Formula	Space group	Theory	Remark	Result
MoB (112)–Al (111) interface	-	ML-r2SCAN+rVV10	this method failed a lab check	work of adhesion (at most twice the metal's surface energy) 2.0 J/m²
orthorhombic perovskite NaMgF<sub>3</sub> (001)/cubic PbS (100) interface	-	ML-r2SCAN+rVV10	-	shortest distance across 2.7 Å
MnIn12Fe6Pd3Rh14	R-3m	ML-DFT-r2SCAN	-	Young's modulus 156 GPa
Ca<sub>5</sub>La<sub>2</sub>MnGe<sub>7</sub>Ru	Cmmm	ML-DFT-r2SCAN	-	lowest plasma frequency 1.0 eV